Q: What does ML-HSE give for AgCuMgSiTe₄ [Pc, #7]?
A: The estimated Eg is 1.83 eV.

Q: What does an ML model of a dielectric-dependent hybrid + spin-orbit coupling give for a KTaO₃/Ca₀.₅Pb₀.₅ZrO₃ heterostructure, pseudomorphic on CaTiO₃(001) (remark: this method failed a lab check)?
A: The VBO (KTaO₃ relative to Ca₀.₅Pb₀.₅ZrO₃) is -1.55 eV.

Task: estimate the ML-r²SCAN result for AlB₁₂H₁₂ [C2/c, #15].
Answer: electron effective mass m* 2.9 m0

Q: What does ML-r²SCAN give for the (100) surface plane of CrCoP [Pnma, #62]?
A: The work function is 3.91 eV.